All values below are estimates from a machine-learned model of what the named method would give, not calculations or measurements. Some random noise has been added.

With exchange and correlation described by ML-r²SCAN, the interfacial dopant segregation energy for an interface between ZrSi2 and SiGe(001) containing zinc at a site normally held by Si (remark: an idealized interface) is about -1.2 eV.
ML-r²SCAN | interstitial niobium at the interface of Si(110) with an overlayer of Pt (remark: an idealized interface) | segregation energy | -1.99 eV
Going by ML-r²SCAN, the segregation energy (dopant energy at the best interface site minus that inside the semiconductor) for boron on a host lattice site placed at the HfOs (relaxed from COD 1523505)-on-Si(110) interface (remark: an idealized interface) should be -0.8 eV.
Question: For carbon at a site normally held by Si at the boundary between Si(001) and a film of CoAl (remark: an idealized interface), what is the solute segregation energy (energy with the dopant at its preferred interface site less that with it in the semiconductor) in ML-r²SCAN? Answer: about -0.04 eV.
Using ML-r²SCAN, we find that the interface segregation energy (referenced to the dopant inside the semiconductor, negative if the best interface site attracts it) for hafnium at an interstitial site at the interface of Si(110) with an overlayer of V3Sn (remark: an idealized interface) is about -2.8 eV.
Result for a single vanadium interstitial placed at the CoSi2-on-SiGe(001) interface (remark: an idealized interface), ML-r²SCAN level, interfacial segregation energy (energy at the preferred interface site, taking the semiconductor interior as zero): about -3.9 eV.
For reference, the ML-r²SCAN segregation energy (dopant energy at the best interface site minus that inside the semiconductor) for aluminum on the Ge sublattice in the interfacial region of Mo3Si (A15)/Ge(001) (remark: an idealized interface) is about -1.04 eV.
